Rough figures, taken from calculations and perturbed at random

Compound	Symmetry	System	Theory	Remark	Result
wurtzite GaN	-	Fe on Ga's site next to In on Ga's site	approximate HSE06	-	0/-1 charge-state transition energy above the VBM 2.65 eV
m-ZrO2	-	nearest-neighbour configuration of the O monovacancy and Sc at a site normally held by Zr	approximate HSE06	-	ε(+2/+1) referenced to the valence band edge 0.32 eV
HfSiO4	I41/amd	V_O vacancy beside an Y_Hf substitution	approximate HSE06	-	position of the -1/-2 level above the VBM 6.73 eV
c-Si	-	O interstitial and an interstitial N atom on neighbouring sites	approximate HSE06	-	transition level for +1/-1 relative to the VBM 1.08 eV
zinc-blende GaP	-	nearest-neighbour pair of one Zn atom in place of a host Ga atom and Zn substituting for Ga	approximate HSE06	-	ε(-1/-2) above the valence band maximum 0.07 eV
monoclinic HfO2	P21/c	first-neighbour pair formed by substitutional La on the Hf site and W at a site normally held by Hf	approximate HSE06	-	+1/0 ionization level above the VBM 2.99 eV
zinc-blende AlAs	F-43m	complex of C replacing an As atom and a vacant Al site	approximate HSE06	C_As–v_Al can rearrange into a lower defect	energy of the -2/-3 transition above the valence band top 0.93 eV
zinc-blende GaAs	F-43m	Ga_As-N_As pair	approximate HSE06	-	transition level above valence band (+1/0) 0.67 eV
Hf0.5Zr0.5O2 in hafnia's polar orthorhombic form, with Hf and Zr in alternate (001) planes	-	W on Hf's site next to Y on Hf's site	approximate HSE06	-	energy of the 0/-1 transition above the valence band top 3.33 eV
rock-salt MgO	-	complex of one H atom in an interstitial position and B occupying one Mg site at nearest-neighbour separation	approximate HSE06	at or just beyond a band edge in HSE06	0/-2 level relative to the VBM 6.96 eV
β-Ga2O3	-	S_O substitutional defect paired with a single Mg atom replacing Ga at nearest-neighbour distance	approximate HSE06	Mg_Ga–S_O(+5) has rearranged away from the named sites; Mg_Ga–S_O(+5) may not be converged	+5/+3 ionization level above the VBM 1.26 eV
beta-Si3N4	-	B on Si's site next to a vacancy of N	approximate HSE06	-	location of ε(+2/0) above the valence band edge 1.07 eV
zinc-blende InP	-	Zn replacing an In atom next to a vacant In site	approximate HSE06	Zn_In–v_In(0) can rearrange into a lower defect; the host may rearrange around Zn_In–v_In(0); Zn_In–v_In can rearrange into a lower defect	ε(0/-3) referenced to the valence band edge 1.25 eV
4H-SiC	P63mc	complex of gallium replacing a silicon atom and substitutional sulfur on the carbon sublattice	approximate HSE06	at or just beyond a band edge in HSE06	0/-1 charge-state transition energy above the VBM 3.13 eV
2H-MoS2	-	nearest-neighbour configuration of an extra H atom between lattice sites and a single W atom replacing Mo	approximate HSE06	-	transition level above valence band (0/-1) 1.15 eV
zinc-blende ZnSe	-	Li on Zn's site next to N on Se's site	approximate HSE06	-	thermodynamic charge transition level (-1/-2) from the valence band 0.89 eV
bixbyite In2O3	-	F replacing an O atom next to a vacant In site	approximate HSE06	the host may rearrange around F_O–v_In(+2); the host may rearrange around F_O–v_In(+1)	transition level for +2/+1 relative to the VBM 0.48 eV
BN	F-43m	S_N substitution paired with Si on the B site	approximate HSE06	-	transition level above valence band (+1/0) 5.28 eV
α-Al2O3	-	Ti at a site normally held by Al adjacent to the C_O substitutional defect	approximate HSE06	-	(+3/+1) level measured from the valence band maximum 2.66 eV
wurtzite ZnO	-	nearest-neighbor pair of a S_O substitution and Li in place of one Zn atom	approximate HSE06	Li_Zn–S_O(+3) has rearranged away from the named sites; Li_Zn–S_O(+3) may not be converged	ε(+3/+1) − E_V 0.79 eV
anatase TiO2	I41/amd	N substituting for O	approximate HSE06	-	thermodynamic charge transition level (+5/-1) from the valence band 1.69 eV
alpha-quartz SiO2	-	Al_Si-C_O pair	approximate HSE06	Al_Si–C_O(+3) may not be converged	ε(+3/+1) referenced to the valence band edge 2.15 eV
w-AlN	-	nearest-neighbour pair of Hf substituting for Al and the Si-on-Al substitution	approximate HSE06	-	ε(+2/+1) referenced to the valence band edge 5.04 eV
rhombohedral LaAlO3	-	nearest-neighbour pair of one H atom in an interstitial position and an empty La lattice site	approximate HSE06	v_La–H_i(-4) is lower with its parts further apart; at or just beyond a band edge in HSE06	ε(-2/-4) − E_V 5.57 eV